Approximate values from a learned model for known or invented materials (not first-principles results)

disilicon dinitride oxide (110) (sinoite type) covered by iridium(111) was studied in ML-r²SCAN+rVV10 with HSE06 band edges, where its electron barrier equals 4.56 eV.
the cubic lithium bromide (100)/cubic strontium telluride (100) heterojunction was studied in ML-r²SCAN+rVV10 with HSE06 band edges, where its valence offset (film less substrate) equals -2.38 eV.
Within ML-r2SCAN, the Cu(In) alloy at 900 K is found to have a free energy of segregation to grain boundaries of -0.54 eV.
TlGa3(FeO3)4 in R-3c was studied in ML-r²SCAN+rVV10, where its shear modulus equals 81 GPa.